Surrogate-model predictions

{"compound": "monoclinic hafnia", "space_group": "#14", "system": "tungsten-on-hafnium substitution neighboring a hafnium self-interstitial (W_Hf–Hfᵢ)", "method": "surrogate HSE", "pairing energy for (W_Hf-Hfᵢ)′′′′ from W_Hf′′′ + Hfᵢ′ (positive if bound) [eV]": 2.23}
{"compound": "4H-silicon carbide", "system": "bismuth-on-silicon substitution neighboring a fluorine-on-carbon substitution (Bi_Si–F_C)", "method": "ML-estimated HSE", "pairing energy for (Bi_Si-F_C)′ from Bi_Si′ + F_C× (positive if bound) [eV]": 2.51}